{"formula": "ZrSi2 on ZnO(000-1)", "xc": "ML-r²SCAN", "interfacial energy σ [J/m2]": -2.94}
{"formula": "AuCu/Si(110) stack", "xc": "ML-r²SCAN", "interfacial energy σ [J/m2]": 0.67}
{"formula": "IrTe2 on AlN(0001)", "xc": "ML-r²SCAN", "interfacial energy σ [J/m2]": 2.01}
{"formula": "Nb2AlC/AlSb(110) stack", "xc": "ML-r²SCAN", "interfacial energy σ [J/m2]": 1.02}
{"formula": "TaV2 on Si(110), with segregated Ca", "xc": "ML-r²SCAN", "interfacial energy σ [J/m2]": -0.04}
{"formula": "ScRh3/O-terminated diamond(110) stack", "xc": "ML-r²SCAN", "interfacial energy σ [J/m2]": -1.02}
{"formula": "ScNi2Ga/3C-SiC(110) stack", "xc": "ML-r²SCAN", "interfacial energy σ [J/m2]": 1.58}
{"formula": "TiPt3/ZnTe(001) stack", "xc": "ML-r²SCAN", "interfacial energy σ [J/m2]": 1.05}
{"formula": "Ca5Sb3 on SiGe(110)", "xc": "ML-r²SCAN", "interfacial energy σ [J/m2]": 0.45}
{"formula": "NiSb2 on InP(001)", "xc": "ML-r²SCAN", "interfacial energy σ [J/m2]": 0.81}
{"formula": "RuAl/GaN(10-10) stack", "xc": "ML-r²SCAN", "interfacial energy σ [J/m2]": 1.93}
{"formula": "Y2Au/ZnO(10-10) stack", "xc": "ML-r²SCAN", "interfacial energy σ [J/m2]": -5.34}
{"formula": "Ni4B3 on GaSb(001)", "xc": "ML-r²SCAN", "interfacial energy σ [J/m2]": 1.04}
{"formula": "MoNi4 on F-terminated diamond(110)", "xc": "ML-r²SCAN", "interfacial energy σ [J/m2]": -2.36}
{"formula": "Hf5Si3/CdTe(001) stack", "xc": "ML-r²SCAN", "interfacial energy σ [J/m2]": 0.50}
{"formula": "Ta5B6/6H-SiC(000-1) stack", "xc": "ML-r²SCAN", "interfacial energy σ [J/m2]": 2.44}
{"formula": "Hf2Ga3 on Si(110)", "xc": "ML-r²SCAN", "interfacial energy σ [J/m2]": 0.72}
{"formula": "HfGa2 on c-BN(110)", "xc": "ML-r²SCAN", "interfacial energy σ [J/m2]": 3.10}
{"formula": "TiSi/AlN(000-1) stack", "xc": "ML-r²SCAN", "interfacial energy σ [J/m2]": 2.26}
{"formula": "HfSi/GaN(000-1) stack", "xc": "ML-r²SCAN", "interfacial energy σ [J/m2]": 0.47}
{"formula": "Zr3In/InAlAs2(001) stack", "xc": "ML-r²SCAN", "interfacial energy σ [J/m2]": -0.30}
{"formula": "ZrZn2/Ge(111) stack", "xc": "ML-r²SCAN", "interfacial energy σ [J/m2]": 0.20}
{"formula": "RuSb/InAlP2(001) stack", "xc": "ML-r²SCAN", "interfacial energy σ [J/m2]": 0.67}
{"formula": "Pt3In/CdS(10-10) stack", "xc": "ML-r²SCAN", "interfacial energy σ [J/m2]": 0.81}